ML-r2SCAN+rVV10 with HSE06 band edges predicts that Br on S's site in Tm6In3GaS13 (P-62c) (in the growth that favours it most) (remark: further charges may be stable) has a defect formation enthalpy with the Fermi energy at midgap of 0.39 eV.

ML-r2SCAN+rVV10 with HSE06 band edges gives a P dopant on a S site in AsS₂ (P2₁, no. 4) (optimal growth conditions for forming the defect) (remark: further charges may be stable) a defect formation enthalpy with the Fermi energy at midgap of 1.50 eV.